| crystal | space group | method | cohesive energy with spin-orbit coupling [eV/atom] |
|---|---|---|---|
| Al12Fe12NiPt15 | F-43m, #216 | ML-r2SCAN | 5.1 |
| VWIn6 | P4/mmm | ML-r2SCAN | 3.1 |
| Co6RhPt | P4/mmm | ML-r2SCAN | 4.8 |
| LaMnGa6W6C2 | Fd-3m | ML-r2SCAN | 5.4 |
| LiHF3 | P2_1/c, #14 | ML-r2SCAN | 3.2 |
| Cs3BiCl6 | P4_2/m, #84 | ML-r²SCAN+rVV10 | 3.1 |
| Hf4MnP5Au | Pm, #6 | ML-r2SCAN | 5.4 |
| Sr3SnHg3GeO4F12 | I41/amd | ML-r²SCAN+rVV10 | 4.2 |